* non-crystalline Ge₂₀Mg₂₆Se₄₀Si₁₄: ML-r2SCAN+rVV10 (remark: a learned potential made the glass) density 3.8 g/cm³
* amorphous Ge7Ga88As5: ML-r2SCAN+rVV10 (remark: a learned potential made the glass) density 5.7 g/cm³
* non-crystalline Si₀.₅Al₀.₂₉Ge₀.₂₁O₁.₈₅₅: ML-r2SCAN+rVV10 (remark: a learned potential made the glass) density 2.7 g/cm³
* amorphous Ta57Y28Si15 oxide: ML-r2SCAN+rVV10 (remark: a learned potential made the glass) density 6.5 g/cm³
* non-crystalline HfSiOxNy (Hf:Si = 67:33, O:N = 50:50): ML-r2SCAN+rVV10 (remark: a learned potential made the glass) density 7.9 g/cm³
* amorphous Si73Al15Mo12 oxide: ML-r2SCAN+rVV10 (remark: a learned potential made the glass) density 2.6 g/cm³
* amorphous In41Si30Al24Zn5 oxide: ML-r2SCAN+rVV10 (remark: a learned potential made the glass) density 4.6 g/cm³
* non-crystalline Ta₀.₄₂Y₀.₄Al₀.₁₈O₁.₉₂: ML-r2SCAN+rVV10 (remark: a learned potential made the glass) density 6.4 g/cm³